# Output of a DFT surrogate (not calculations)

compound & symmetry & case & theory & remark & result \\
\hline
CdSeTe (Te content 68.75%)/In$_{0.75}$Al$_{0.25}$As$_{0.75}$Sb$_{0.25}$ heterojunction on a (001) InP substrate & - & - & ML-HSE06 + SOC & this method failed a lab check & conduction band offset (In$_{0.75}$Al$_{0.25}$As$_{0.75}$Sb$_{0.25}$ relative to CdSe$_{0.3125}$Te$_{0.6875}$) -0.17 eV \\
MgZnSe2 & P3m1 & Li on Mg's site, in the growth that favours it most & ML-r2SCAN+rVV10 with HSE06 band edges & further charges may be stable & defect formation energy with E$_{F}$ halfway between the VBM and CBM 0.11 eV \\